Estimates for ideal, clean interfaces

Crystal; Method; Remark; Result
Cu (100) (Fm-3m)/Pd2B (010) (Pnnm) interface; surrogate r2SCAN+rVV10; -; work of interfacial separation 2.65 J/m^2
P6422 TaSi2(10-11) on Fm-3m SrTe(100); surrogate r2SCAN+rVV10; this method failed a lab check: work of separation; work of interfacial separation 0.62 J/m^2
Ta2Te3 (20-1) (C2/m)/TaSe3 (10-2) (P2_1/m) interface; surrogate r2SCAN+rVV10; -; work of interfacial separation 0.26 J/m^2
HfTe2 (0001) (P-3m1)/Th (111) (Fm-3m) interface; surrogate r2SCAN+rVV10; -; work of interfacial separation 1.29 J/m^2
Na (110) (Im-3m)/Cu3Ge (001) (Pmmn) interface; surrogate r2SCAN+rVV10; -; work of interfacial separation 1.29 J/m^2
Y2BiO2 (103) (I4/mmm)/CoGa (110) (Pm-3m) interface; surrogate r2SCAN+rVV10; -; work of interfacial separation 1.46 J/m^2
Pnma IrGe(001) on P63/mmc Co(0001); surrogate r2SCAN+rVV10; -; work of interfacial separation 3.26 J/m^2
Pt2B (0001) (P6_3/mmc)/Tl (10-11) (P6_3/mmc) interface; surrogate r2SCAN+rVV10; -; work of interfacial separation 2.4 J/m^2
P42/mnm MoO2(100) on Pm-3m TmMg(110); surrogate r2SCAN+rVV10; -; work of interfacial separation 3.63 J/m^2
CaTi2O4 (021) (Cmcm)/Nb3B4 (001) (Immm) interface; surrogate r2SCAN+rVV10; -; work of interfacial separation 3.18 J/m^2
Fd-3m YNi2(110) on Pm-3m LaMg(110); surrogate r2SCAN+rVV10; -; work of interfacial separation 2.86 J/m^2
ZrTe (10-10) (P-6m2)/Ag2BaS2 (0001) (P-3m1) interface; surrogate r2SCAN+rVV10; this method failed a lab check: work of separation; work of interfacial separation 0.59 J/m^2
Rh (110) (Fm-3m)/HfGe2 (010) (Cmcm) interface; surrogate r2SCAN+rVV10; -; work of interfacial separation 5.02 J/m^2
HoHg (100) (Pm-3m)/SrNbO3 (010) (Pnma) interface; surrogate r2SCAN+rVV10; -; work of interfacial separation 2.71 J/m^2
Zr (0001)/NbC (110) interface; surrogate r2SCAN+rVV10; this method has passed no lab check, and failed one on pairs that react; work of separation (WoS) 5.03 J/m^2
ZrGe2 (010) (Cmcm)/NbGa3 (101) (I4/mmm) interface; surrogate r2SCAN+rVV10; -; work of interfacial separation 2.78 J/m^2